Machine-learning estimates, not calculations

{"compound": "Pnnm RuSb2(010) on R-3m Ba3As2O8(0001)", "method": "ML-estimated r²SCAN+rVV10", "work of separation [J/m²]": 0.32}